Estimates, from a fitted model

Table. ML-estimated ε_0.
K3Rb6Nd5B6O21: 10.2
LiV3Te1.97W0.03O12: 26.3
CaMn(IrO3)2: 16.1
double perovskite strontium gadolinium tantalate: 28.1
Sm3ClO4: 14.3
CaCo3Sb4ClO15: 11.8
Mn3SeO8: 11.4
F5PtRb: 4.76
SrLa2Te2MoO11: 15.1
Gd2Zn(SeO3)4: 10.2
gadolinium titanium niobate (GdTiNbO6) (No. 60): 28.7
RbPb2I5: 19.2
BeSiP2: 10.2
Ba1.92Nd0.04Ce0.04Mg0.98Mn0.02Ge2O7: 8.8
Y0.03Lu0.97CrO3: 19.8
SrHf(VO4)2: 12.3
ZrTiS4: 85
Li19VZn3O15: 8.9
Sr3MnV2O9: 14.9
Ba3MgSi2O8: 13.3
PbZr0.25Mo0.75O3 (No. 99): 93
Ag0.95Rb0.05Br: 11.6
Mn4.8Al0.2O8 (No. 12): 15.8
Ba4GdB3O10: 11.8